- AlW2O6 (P-1): ML-r2SCAN cohesive energy 6.51 eV/atom